Learned estimates of DFT results for materials that may not exist:

| Compound | Space group | Method | Remark | Result |
|---|---|---|---|---|
| (10-11)-oriented potassium ferrite surface | P63mc, #186 | ML-DFT-r2SCAN | - | specific surface energy 0.75 J/m2 |
| amorphous tin-arsenic-selenium (9 at.% Sn, 31 at.% As and 60 at.% Se) | - | ML-r2SCAN+rVV10 | a learned potential made the glass | mass per unit volume 4.60 g/cm^3 |
| ordered CaTe0.25S0.75 | R3m, #160 | ML-DFT-r2SCAN | - | ΔE_f -2.04 eV atom⁻¹ |
| tin(100) on yttrium orthosilicate (001) | - | ML-r2SCAN+rVV10 | this method failed a lab check | interfacial work of separation 0.66 J/m2 |